Sr$_2$Bi$_2$O$_7$ (space group No. 74), point defect Li$_{Sr}$ by ML-DD-RSH-CAM (remark: further charges may be stable) -> transition level above valence band (0/-1) 1.8 eV
Mg-La-O-N glass (cation ratio Mg:La = 70:30, N/(N+O) = 0.4) by ML-r2SCAN (remark: a learned potential made the glass) -> predicted gap with tail states 2.1 eV
3C-silver, dilute-limit Ge incorporation by ML-r2SCAN -> heat of solution from its element 0.5 eV
zinc tantalate (space group No. 60), point defect N$_{O}$, in the growth that favours it most by ML-r2SCAN with HSE06 band edges (remark: further charges may be stable) -> formation energy with Fermi level in mid gap 1.8 eV